ML estimates for known or invented materials:

1. ScSi contact to c-BN(001): ML-r²SCAN interfacial energy γ 2.4 J/m^2